Rough figures, taken from calculations and perturbed at random

We ran approximate HSE06 on the beryllium–calcium complex (BeGa–CaGa) in β-Ga2O3 and found that its binding energy (positive if they attract) (Be_Ga(-1) + Ca_Ga(-1) → Be_Ga–Ca_Ga(-2)) is -0.42 eV. When the indium–hydrogen complex (In_Zn–H_i) in zinc-blende ZnSe is calculated with approximate HSE06, the binding energy (positive if they attract) (between neutral defects) is 2.25 eV. When Al on Y's site next to a vacancy of O in cubic Y2O3 (Ia-3) is calculated with approximate HSE06, the binding energy (positive if they attract) (between neutral defects) is 0.2 eV. When Ga on Si's site next to interstitial Fe in diamond cubic Si (Fd-3m) is calculated with approximate HSE06, the binding energy (positive if they attract) (Ga_Si(-1) + Fe_i(+1) + h⁺ → Ga_Si–Fe_i(+1)) is 0.34 eV. When the fluorine–nitrogen complex (F_O–N_i) in monoclinic HfO2 (P21/c, #14) is calculated with approximate HSE06 (remark: F_O–N_i can rearrange into a lower defect), the transition level above valence band (+3/+2) is 1.4 eV. We ran approximate r2SCAN on vacancy-mediated yttrium diffusion on the zirconium sublattice in tetragonal ZrO2 (5- charge state) (remark: r2SCAN's barrier changed by -0.88 eV from the smaller supercell to the larger, so it may not be converged in the cell's size; The guest and the vacancy have formal charges of one sign, so they may repel, and be kept together only by the definition; With this defect the whole of the smaller supercell can distort from the tetragonal structure, and fall in r2SCAN by 0.9 eV; The lowest form's or the saddle's largest moves, in the smaller cell and then in HSE06, add up to over 0.8 Å, so HSE06's value is less sure) and found that its migration barrier (within the (0 0 1) plane) is 2.79 eV. When the fluorine–silicon complex (FO–SiLa) in hexagonal La2O3 (P-3m1, #164) is calculated with approximate HSE06, the binding energy (positive if they attract) (Fermi level at mid-gap) is 0.6 eV. We ran approximate HSE06 on C on B's site next to a vacancy of N in h-BN (P63/mmc) (remark: C_B–v_N can rearrange into a lower defect) and found that its binding energy (positive if they attract) (C_B(-1) + v_N(-1) → C_B–v_N(-2)) is 4.17 eV. When the boron–zirconium complex (BAl–ZrAl) in 2H-AlN is calculated with approximate HSE06, the transition level above valence band (+2/+1) is -0.27 eV. When Sn migration by the interstitial mechanism in GaAs (F-43m) (zinc-blende, charge 0) is calculated with approximate HSE06 (remark: The lowest form's or the saddle's largest moves, in the smaller cell and then in HSE06, add up to over 0.8 Å, so HSE06's value is less sure), the migration barrier (in all three dimensions) is 0.87 eV. We ran approximate HSE06 on the fluorine–sulfur complex (FO–SO) in wurtzite ZnO and found that its binding energy (positive if they attract) (F_O(+1) + S_O(0) → F_O–S_O(+1)) is 0.48 eV. We ran approximate HSE06 on the silicon–vacancy complex (SiB–VB) in cubic BAs and found that its transition level above valence band (-1/-2) is 0.7 eV.